Properties predicted by machine learning for materials that may not exist (not first-principles results).

ML-DFT (r2SCAN) run on CMgScZr₂(100) (P4/mmm, no. 123) finished: γ_surf = 1.60 J/m2
ML-DFT (r2SCAN) run on Mg₄PdSe₆(101̄1) (R3̄c, no. 167) finished: γ_surf = 0.50 J/m2
ML-hybrid DFT (HSE06) run on K₆LiMoS₁₇Sn₆ (P2₁2₁2₁, no. 19) finished: predicted E_g = 2.23 eV
ML-r²SCAN with HSE06 band edges run on YAs/AlGaN₂ (101̄0) (remark: this method failed a lab check) finished: electron barrier height = 1.91 eV
ML-hybrid DFT (HSE06) run on AgFrLa₂S₄ (Cmcm, no. 63), F on the S site (F_S) (remark: further charges may be stable) finished: trap level E_t − E_v (-1/0) = 2.52 eV
an ML model of a dielectric-dependent hybrid+SOC run on interface of β-Al₁.₅Ga₀.₅O₃ with β-Al₁.₂₅Ga₀.₇₅O₃, strained to β-Al₀.₂₅Ga₁.₇₅O₃ (001) (remark: this method failed a lab check) finished: valence-band offset (β-Al₁.₅Ga₀.₅O₃ minus β-Al₁.₂₅Ga₀.₇₅O₃) = -0.08 eV
ML-r²SCAN+rVV10 run on amorphous 70Al₂O₃·30Y₂O₃ (remark: a learned potential made the glass) finished: Young's modulus (Y) = 130 GPa
ML-DFT-PBEsol run on CoCr₈Fe₄₈V₇ (Pm3̄, no. 200) finished: bulk resistivity at room temperature = 52 μΩ-cm
ML-DFT (r2SCAN) run on BaF₆Mg₂ (P3̄1m, no. 162) finished: static dielectric constant κ = 6.7
ML-DFT (r2SCAN) run on TiCu2Al on GaP(001) finished: interface energy per unit area = 0.76 J/m2
ML-DFT (r2SCAN) run on BaMn₂Ni₂O₁₂ (C2/m, no. 12) finished: predicted E_g = 1.08 eV
ML-r²SCAN+rVV10 run on amorphous 83.7SiO₂·16.3Bi₂O₃ (remark: a learned potential made the glass) finished: Young's modulus (Y) = 56 GPa
ML-r²SCAN+rVV10 run on Ba₂Te₃(011̄) (P1̄, no. 2) finished: γ_surf = 0.38 J/m2
ML-r²SCANh run on Ge₂O₆Sn (C2, no. 5) finished: ε_∞ = 2.82
ML-r²SCAN+rVV10 run on TiN (001)/scheelite-type BaWO₄ (001) stack (remark: this method failed a lab check) finished: work of separation = 0.73 J/m2
ML-r²SCAN+rVV10 run on antimony (R3̄m, no. 166), dilute Sc solute finished: heat of solution ΔH_sol from the pure element = -0.68 eV
ML-r²SCAN+rVV10 with HSE06 band edges run on AlBaGaTe₄ (P4/nbm, no. 125), N on the Te site (N_Te), optimal growth conditions for forming the defect (remark: further charges may be stable) finished: E_form (E_F at midgap) = 3.72 eV
ML-r²SCAN+U run on Ba₂F₃H (P3̄m1, no. 164) finished: predicted E_g = 4.54 eV
ML-DFT (r2SCAN) run on Ag₂AuHf₂Ta₂Zr₂ (Cm, no. 8) finished: predicted E_g = 0.00 eV
ML-DFT (r2SCAN) run on La4Mg6Al6FeRu3 (Fm-3m) finished: shear modulus μ = 38.6 GPa
ML-r²SCAN+rVV10 run on Pnma MoGe₂ (100) deposited on F4̄3m InAs (100) (remark: this method failed a lab check) finished: work of separation = 1.91 J/m2
ML-DFT (r2SCAN) run on Ta2PdPt6 (C2/m), (131) surface finished: E_ad of N using r²SCAN = -0.66 eV
ML-r²SCAN+U run on NiTa2Te6 (P2/c), neutral Ni vacancy, Ni-rich finished: formation energy = 1.33 eV
ML-HSE06+SOC run on interface of InAs₀.₈₇₅P₀.₁₂₅ with GaAs₀.₅Sb₀.₅, strained to InP (110) (remark: this method failed a lab check) finished: conduction-band offset (GaAs₀.₅Sb₀.₅ minus InAs₀.₈₇₅P₀.₁₂₅) = 0.48 eV
ML-r²SCAN+rVV10 with HSE06 band edges run on Fm3̄m LiCl (100)/Pm3̄m PbTiO₃ (100) heterointerface finished: valence-band offset (LiCl minus PbTiO₃) = -0.86 eV
ML-RPBE run on Ge₅Pd₃Y₂(010) (Ibam, no. 72) finished: DFT-RPBE CO adsorption energy = -0.55 eV
ML-DFT (r2SCAN) run on LiN₂O₂ (C2/m, no. 12) finished: effective hole mass = 4.2 m₀
ML-r²SCAN+rVV10 with HSE06 band edges run on Nb₂CS₂/SnSe₂ monolayer (remark: this method failed a lab check) finished: electron barrier height = 0.64 eV
ML-hybrid DFT (HSE06) run on GeSb₂Zn(001) (I4̄2d, no. 122), from the bulk band edges finished: valence band maximum below the vacuum level = 4.70 eV
ML-DFT (r2SCAN) run on AuCa₅In₂Pd₁₁ (P3̄m1, no. 164) finished: predicted E_g = 0.00 eV
ML-r²SCAN+rVV10 run on ScRu2Al (P4/mmm), (110) surface finished: γ_surf = 2.34 J/m2
ML-DFT (r2SCAN) run on IrCo (P4/mmm), Ir and Co on each other's sites, charge: 0 finished: energy required to interchange two atoms on nearby lattice sites = 0.40 eV